Machine-learning estimates for possibly hypothetical materials (not simulated directly)

When NaAg(NO3)2 (C2/c) is calculated with ML-HSE06, the electronic dielectric constant is 2.59.
When tetragonal AuInSe2 (P4_2/m) is calculated with ML-r2SCAN, the r2SCAN electronic dielectric constant is 5.22.
We ran ML-r2SCAN on monoclinic Sr2Ni(BO3)2 (C2/m) and found that its electronic dielectric constant is 3.37.
We ran ML-r2SCAN on monoclinic CsFeV2O7 (P2_1/c) and found that its electronic dielectric constant is 4.08.
We ran ML-r2SCAN+U and HSE06 on monoclinic Sc3Ti2Fe3SnO15 (P2_1) and found that its electronic dielectric constant is 4.92.
When RhSn7O16 (R-3) is calculated with ML-HSE06, the electronic dielectric constant is 4.56.
We ran ML-r2SCAN on cubic silver(I) bromide (Fm-3m) and found that its electronic dielectric constant is 5.18.
When monoclinic CuS2O7 (P2_1/c) is calculated with ML-HSE06, the electronic dielectric constant is 2.64.
We ran ML-r2SCAN on monoclinic ScP2 (C2/c) and found that its r2SCAN electronic dielectric constant is 14.4.
We ran ML-r2SCAN+U and HSE06 on rhombohedral TlTeO3 (R3c) and found that its electronic dielectric constant is 4.65.
We ran ML-r2SCAN on orthorhombic BaZnSe2 (Pnma) and found that its electronic dielectric constant is 5.90.
When tetragonal ordered Cd0.5Zn0.5SiAs2 (I-4) is calculated with ML-HSE06, the electronic dielectric constant is 10.5.
When orthorhombic NaGdTe2 (Pbca) is calculated with ML-r2SCAN and r2SCAN+rVV10, the electronic dielectric constant is 7.11.
When Fr2Cs3V5S10 (P4/mmm) is calculated with ML-r2SCAN, the r2SCAN electronic dielectric constant is 5.00.
We ran ML-HSEsol on rhombohedral silver antimony telluride (R3m) and found that its electronic dielectric constant is 24.0.
We ran ML-r2SCAN on orthorhombic ordered MgSe0.5S0.5 (C222) and found that its electronic dielectric constant is 4.00.
When triclinic Cs9CdCu3I16 (P-1) is calculated with ML-r2SCAN, the electronic dielectric constant is 3.66.
We ran ML-r2SCAN on orthorhombic BeZn2Ge3As6 (Fdd2) and found that its r2SCAN electronic dielectric constant is 12.7.
We ran ML-r2SCAN on Ni2CdZn2S5 (I-4m2) and found that its electronic dielectric constant is 7.53.
When CsKNi(CN)4 (C2/c) is calculated with ML-r2SCAN, the r2SCAN electronic dielectric constant is 2.45.
We ran ML-r2SCAN on Y2OSe2 (C2) and found that its r2SCAN electronic dielectric constant is 6.16.
We ran ML-r2SCAN on orthorhombic Gd2MgO4 (Pbam) and found that its r2SCAN electronic dielectric constant is 4.06.
We ran ML-r2SCAN on monoclinic La4Ti3Sn6Bi2O27 (Cc) and found that its electronic dielectric constant is 4.95.
When orthorhombic NiPtO2 (Pmna) is calculated with ML-PBEsol+U, on the structure from r2SCAN+U, the electronic dielectric constant is 11.4.
When NiNb3F18 (R32) is calculated with ML-r2SCAN, the r2SCAN electronic dielectric constant is 2.63.
When tetragonal radium fluoride (P4_2/mnm) is calculated with ML-r2SCAN, the r2SCAN electronic dielectric constant is 2.27.
When monoclinic NaTlCuBr3 (P2_1/m) is calculated with ML-HSE06, the electronic dielectric constant is 3.82.
We ran ML-r2SCAN on ZnGaSbTe (R3m) and found that its r2SCAN electronic dielectric constant is 11.2.
When Na2TeO4 (P21/c) is calculated with ML-HSE06, the electronic dielectric constant is 2.86.
When monoclinic niobium pentafluoride (C2/c) is calculated with ML-HSE06, the electronic dielectric constant is 2.27.
We ran ML-HSE06, on the structure from r2SCAN+U on orthorhombic ordered Sr0.875Ba0.125Cu2O3 (Pmmm) and found that its electronic dielectric constant is 4.76.
When monoclinic Sr3LaCo4O12 (Pm) is calculated with ML-HSE06, the electronic dielectric constant is 5.64.